ML-r²SCAN with hybrid band edges gives amorphous Ba0.6Si0.4O1.2N0.13 on Si (remark: a learned potential made the glass; this method failed a lab check) an electron barrier of 1.7 eV. ML-r²SCAN with hybrid band edges predicts that amorphous Zr0.8La0.2O1.9 on GaN (remark: a learned potential made the glass; this method failed a lab check) has an electron barrier of 1.5 eV. ML-r²SCAN with hybrid band edges predicts that amorphous Hf0.5Y0.5O1.07N0.46 on Ge (remark: a learned potential made the glass; this method failed a lab check) has an electron barrier of 2.1 eV. ML-r²SCAN with hybrid band edges gives InGaP₂ with an a-Si₀.₇Hf₀.₃O₂ overlayer (remark: a learned potential made the glass; this method failed a lab check) an electron barrier of 3.3 eV.